These calculated values have been blurred a little, so none is exact

compound, symmetry, case, theory, remark, result
monoclinic HfO2, P21/c, Lu on Hf's site next to S on O's site, approximate HSE06, a level of Lu_Hf–S_O may be missing, (+/3+) defect level above the top of the valence band 1.61 eV
alpha-alumina, -, La–H complex (La_{Al}–H_{i}), approximate HSE06, the host may rearrange around La_Al–H_i(+3), (2+/3+) defect level above the top of the valence band 0.48 eV